Estimated by a model fitted to DFT

{"compound": "Im3̄m W(100) on Fm3̄m Ar(111)", "method": "ML-r2SCAN+rVV10", "remark": "this method failed a lab check: work of separation", "work per unit area to separate the interface into two free surfaces [J/m²]": 0.25}